Throughout this document, values are a machine-learned model's estimates of what the named functional would produce, not calculations or measurements. Some random noise has been added.

Method: ML-predicted r2SCAN; property: work of separation; structure: an overlayer of Rh(111) on MnP-type PtSi(011) with Ti at 3/4 monolayer coverage at the buried interface (remark: not checked against measurements); value: 3.7 J/m².
Note on a layer of Cu(001) on a substrate of FeSi-type CoSi(110) with an amount of N equivalent to 0.33 ML sandwiched between them (remark: this method has passed no lab check, and failed one on pairs that react): film-substrate work of separation (including relaxation, with the impurity remaining on the surface where it is more stable) with ML-predicted r2SCAN+rVV10 is 2.42 J/m².
For the nearest-neighbour pair of the H_i defect and B at a site normally held by Al in zinc-blende AlAs, the ML-predicted HSE06 pairing energy (isolated neutral defects minus neutral pair, positive if bound) is 1.2 eV.
For β-gallia-type Ga2O3(010) covered first with 10.9 atoms of C per square nanometre and then with Au(001) (remark: this method failed a lab check: a work of adhesion's change between two substrates), the relaxed separation work (lower of the values for leaving the impurity on the film or on the substrate) expected from ML-predicted r2SCAN+rVV10 is 0.56 J/m².
Density functional theory with ML-predicted HSE06 puts the association energy (energy released on pairing, with all species neutral) for an extra Zr atom between lattice sites paired with the Ti_i defect at nearest-neighbour distance in germanium at 2.1 eV.
The short answer is that the ML-predicted r2SCAN relaxed work of separation (impurity left on the energetically preferred surface) for an overlayer of K(110) on TiAl-ended antiperovskite-type Ti3AlC(001) with C at a coverage of 0.57 ML at the buried interface (remark: not checked against measurements) is 0.7 J/m2.
Turning to one W atom in an interstitial position and a vacancy left by a missing As atom side by side in GaAs, the ML-predicted HSE06 defect binding energy (pair and separate parts all uncharged, positive means bound) amounts to 2.4 eV.
Checked the ML-predicted HSE06 association energy (energy released on pairing, with all species neutral) for a complex of one Cu atom adsorbed on the sheet and a single Zn adatom at nearest-neighbour separation in monolayer WS2 and got about 1.5 eV.
With exchange and correlation described by ML-predicted r2SCAN, the relaxed film-substrate work of separation for the interface between TiN(001) and MnP-type NiGe(111) containing B at 0.56 monolayer coverage (remark: not checked against measurements) is about 0.97 J/m².
ML-predicted r2SCAN+rVV10 puts the film-substrate work of separation (including relaxation, with the impurity remaining on the surface where it is more stable) for the Ru(0001)/Pd2Si(11-21) (Fe2P structure) junction incorporating Si at a coverage of 0.62 ML (remark: this method has passed no lab check, and failed one on pairs that react) at 3.45 J/m2.
The predicted pairwise binding energy for a single Mo vacancy adjacent to a single Zn interstitial in bulk 2H-MoS2 (remark: all defects neutral), using ML-predicted HSE06, is 3.3 eV.
ML-predicted HSE06 puts the binding energy (neutral pair relative to its separate neutral parts, positive if bound) for a defect pair in silicon with Sr at a site normally held by Si next to a substitutional Nb atom at 3.4 eV.
ML-predicted HSE06 | an interstitial Co atom trapped by the vacancy-centred InV cluster in silicon | interstitial detachment energy (cost of moving the added interstitial far from the cluster, all species neutral) | 2.5 eV
The ML-predicted r2SCAN result for the best-site segregation energy (interface minus semiconductor interior) of Zr at an interstitial site placed at the Er (hcp)-on-Si(111) interface (remark: an idealized interface) is -0.66 eV.
The bulk-to-interface transfer energy (dopant energy at the best interface site minus that in the semiconductor) that ML-predicted r2SCAN assigns to Se on a host lattice site at the interface between amorphous Sc2O3 and Si3Ge(001) (remark: an idealized interface; a learned potential made the glass) is -1.8 eV.
The table lists the ML-predicted HSE06 binding energy for the 1NN complex of Cl substituting for O with the Pd_i defect in wurtzite BeO (remark: all defects neutral) as 0.2 eV.
In the ML-predicted r2SCAN+rVV10 description of Ga(010)/TiO2(110) (rutile structure) with O impurities at 1.3e15 cm⁻² between film and substrate (remark: this method failed a lab check: a work of adhesion's change between two substrates), the work of separation is about 1.9 J/m².
